# Approximate values from a learned model

1. orthorhombic GeNH2Cl [Pmma], T/K = 300: ML-r2SCAN+rVV10 frequency below which heat is carried (90%) 182 cm-1
2. triclinic Ca3BaTe2O10 [P-1], T/K = 300: ML-r²SCAN frequency below which heat is carried (90%) 209 cm-1
3. GaAlSbAs [R3m], at 300 K: ML-r2SCAN+rVV10 frequency below which heat is carried (90%) 103 cm-1
4. rhombohedral Mg35SiSe7S30 [R3m], T/K = 300: ML-r2SCAN+rVV10 frequency below which heat is carried (90%) 140 cm-1
5. monoclinic Sc4FeO7 [P21/m], T/K = 300: ML-r2SCAN+U frequency below which heat is carried (90%) 273 cm-1
6. monoclinic USrCa2O6 [P21/c], T/K = 300: ML-r²SCAN frequency below which heat is carried (90%) 269 cm-1
7. monoclinic CrTeO3F [P21/c], T/K = 300: ML-r2SCAN+U frequency below which heat is carried (90%) 193 cm-1
8. rhombohedral Ir3RhK4S8 [R-3m], T/K = 300: ML-r2SCAN+rVV10 frequency below which heat is carried (90%) 144 cm-1